# Estimates from a network trained on simulations for real and hypothetical materials (not simulated directly)

Calculations on K2STe2 (space group P2_1/m, #11) with ML-r2SCAN yield a formation energy of -0.89 eV/atom.
Calculations on Ga3O12Ti4 (space group Pnma, #62) with ML-r2SCAN+U yield a formation energy of -2.83 eV/atom.
With ML-r2SCANh, we obtain for Ca7MgO40Zr16 (space group Cm, #8) a formation energy of -3.61 eV/atom.
Calculations on CFe3Ge5Yb (space group Pnna, #52) with ML-r2SCAN yield a formation energy of -0.08 eV/atom.